Estimated by a model fitted to DFT

[ML-r2SCAN+rVV10] PtCoO2 (0001) grown on TmIn3 (100): interface separation energy = 4.8 J m-2
[ML-r2SCAN+rVV10] Cu(001) on NiSi(210) (MnP structure) (remark: this method has passed no lab check, and failed one on pairs that react): work of interfacial separation per unit area = 3 J m-2
[ML-r2SCAN+rVV10] HfH2 (101) grown on NiGe (011): interface separation energy = 2 J m-2
[ML-r2SCAN+rVV10] YZn (100) grown on cubic SrZrO3 (110) (remark: this method failed a lab check: work of separation): interface separation energy = 2.1 J m-2
[ML-r2SCAN+rVV10] PtSe2 (0001) grown on ZrIr3 (111): interface separation energy = 2 J m-2
[ML-r2SCAN+rVV10] MoN (11-20) grown on Pt3Ge (101): interface separation energy = 3.2 J m-2
[ML-r2SCAN+rVV10] Mg (0001)/PdSi (011) (MnP type) (remark: this method has passed no lab check, and failed one on pairs that react): work of interfacial separation per unit area = 2 J m-2
[ML-r2SCAN+rVV10] PdCoO2 (01-15) grown on B13C2 (0001): interface separation energy = 3.3 J m-2
[ML-r2SCAN+rVV10] AuZn (100) grown on Tm (0001): interface separation energy = 3.6 J m-2
[ML-r2SCAN+rVV10] TiAl3 (001) grown on CeO2 (111) (remark: this method failed a lab check: work of separation): interface separation energy = 2.2 J m-2
[ML-r2SCAN+rVV10] CoPt (100) grown on Cd (0001): interface separation energy = 2.7 J m-2
[ML-r2SCAN+rVV10] CsS (101) grown on RbLuO2 (10-14): interface separation energy = 0.4 J m-2
[ML-r2SCAN+rVV10] NbP (103) grown on BaNiF6 (10-10) (remark: this method failed a lab check: work of separation): interface separation energy = 1.5 J m-2
[ML-r2SCAN+rVV10] P63/mcm Ta5N6(0001) on P42/nmc HfO2(100) (remark: this method failed a lab check: work of separation): interface separation energy = 2.4 J m-2
[ML-r2SCAN+rVV10] TaRu (110) grown on β-Co (110): interface separation energy = 4.8 J m-2
[ML-r2SCAN+rVV10] Cu15Si4 (100) grown on NbTe4 (100): interface separation energy = 1.2 J m-2